Surrogate-model predictions

| Crystal | Method | Remark | Work of interfacial separation per unit area [J/m^2] |
|---|---|---|---|
| film of Mo (110) on Li2O (110) | estimated r²SCAN+rVV10 | this method failed a lab check: a work of adhesion's change between two substrates | 1.57 |